ML-r²SCAN gives TaNb6Au [No. 166] an interband ε_2 at 0.5 eV of 134.
ML-r²SCAN predicts that W4AuSnC2 [No. 187] has an interband ε_2 at 0.5 eV of 69.
ML-r2SCAN+rVV10 gives CaIn9Ga2SbP6 [No. 25] an interband ε_2 at 0.5 eV of 6.3.
ML-r²SCAN predicts that Ni14RhPd [No. 65] has an interband ε_2 at 0.5 eV of 80.